Calculated results with some random noise added

At the approximate HSE06 level, titanium replacing a hafnium atom beside magnesium replacing a hafnium atom in polar orthorhombic HfO2 shows a transition level above valence band (-2/-3) of 4.18 eV. According to approximate HSE06, the nearest-neighbour pair of the H interstitial and the O-on-N substitution in β-Si3N4 (remark: the host may rearrange around O_N–H_i(0)) has a transition level above valence band (+2/0) of 1.3 eV. According to approximate HSE06, substitutional Mg on the Hf site in the first coordination shell of La at a site normally held by Hf in HfZrO4 in Pc (an ordered alloy) has a 0/-1 thermodynamic level (from VBM) of 0.92 eV.